Estimates, from a fitted model

# ML-estimated effective electron mass [m₀]; ML-estimated Debye temperature [K]; ML-estimated volume per atom [Å^3]; ML-estimated band gap [electron-volts]; ML-estimated static dielectric constant
GeBSe 0.35 312 18.48 1.81 9.2
Ba6Sr3Eu8Fe2O24 10 336 15.73 2.77 22.5
Ga5CuS8 0.27 323 20.5 2.57 9.1
Cs6La4Fe4S3Br24 33 135 33.8 2.24 7.7
Ti2Sn2H6S5 0.9 260 16.13 1.50 19.9
Pd0.05F0.95 7.1 186 14.42 3.07 3.65
Rb2Hg3B2S7 0.45 154 25.1 2.66 11.7
KCdSb (space group #194) 0.066 182 32.7 0.45 14.1
KSe 0.47 188 35.3 1.70 6.5
SrMg2As2 0.41 346 25.0 1.69 12.9
Ba1.15Y0.68Lu1.02Sn0.15O4 0.62 380 15.78 4.82 20.3
Ca1.45Ga0.01In1.09Sn0.45O4 0.35 458 12.82 4.19 15.9
Na2MgPdF8 4.3 359 12.71 3.04 5.1
Cs9AlSi2Se10 0.69 128 37.6 2.76 7.5
mercury ferrite (HgFe2O4) 3.8 338 12.11 1.73 15.9
Ce2Te3S3I8O5 4.4 126 31.9 1.85 9.6